Estimates, from a fitted model

Columns: ML-estimated band-gap energy [eV]; ML-estimated volume per atom [Å³]; ML-estimated bulk modulus [GPa]; ML-estimated enthalpy of formation [eV atom⁻¹]
Dy2Os2O7: 0.41, 12.1, 197, -2.43
Sr1.01Sn0.99Pb0.02Fe0.01Si0.98O5: 4.58, 13.0, 114, -2.83
Ni0.64Ta0.36Se2: 0.55, 20, 42.8, -0.55
Cs0.6Na0.4BiS2: 1.06, 29, 32.5, -0.78
Hg3As0.99Sb0.01BrO4: 2.76, 17.3, 56, -0.84
Yb0.2Y0.8BiAs2O8: 3.84, 13.5, 113, -2.03
GeP0.92As0.08: 1.00, 21, 40.1, -0.12
Cs2SnBr1.17Cl4.83: 4.13, 32, 10.5, -1.75
Sn0.95Mn0.05O: 1.39, 18.3, 37.8, -1.45
S10Cd3Se3: 2.26, 23, 30.8, -0.30
CsTeCl3: 2.32, 34, 12.5, -1.33
H2SnC4Se4N4: 2.64, 18.9, 10.4, 0.26
Ba0.65Sr0.35MoO4: 4.46, 15.8, 60, -2.67
Cr2.4Mo0.6O4: 1.60, 10.2, 195, -2.18
Na2ZnSiS4: 3.83, 21, 36.3, -1.17
Cs3Bi0.9Sb1.1Br9: 2.39, 38, 14.0, -1.31